Surrogate-model predictions

With ML-predicted r²SCAN+rVV10, we obtain for cubic AlP(111)A with an orthorhombic Ag3PSe4(010) overlayer a W_sep of 1.1 J m-2.
With ML-predicted r²SCAN+rVV10, we obtain for tetragonal CuInS2(101) with a tetragonal CuAlSe2(101) overlayer a W_sep of 1.26 J m-2.